Estimates, from a fitted model

ML-estimated band gap [eV]
Aea2 Cs2Hg3(SiSe4)2 is 2.26
BaY2NiS5 is 1.33
Te0.95S0.05O2 is 3.58
Al0.63Ga0.37As is 2.16
Cs3Sb1.95Bi0.05Cl9 is 2.90
Sn0.92Pb0.08O2 is 3.50
MgAl2Cd2N4 is 2.62
BiO0.8Te0.2I is 1.14